Estimates from a network trained on simulations for known or invented materials:

Calculations on the Au–Ag antisite pair in Ag6AuS4 (Cm, monoclinic) (charge: 0) with ML-r2SCAN yield an energy to exchange two nearby atoms of 0.2 eV.

With ML-r2SCAN with HSE06 band edges, we obtain for the point defect Cd_{Bi} in AgCd2BiS4 (Pmn2_1, orthorhombic) (growth conditions giving the lowest defect formation energy) (remark: further charges may be stable) a formation energy with Fermi level in mid gap of 0.4 eV.

With ML-r2SCAN, we obtain for CaPbTi2O6 (P4mm, tetragonal) a predicted band gap of 2.3 eV.

Calculations on YU2Be5Tl3Te10Se (C2, monoclinic) with ML-HSE06 yield a predicted band gap of 1.4 eV.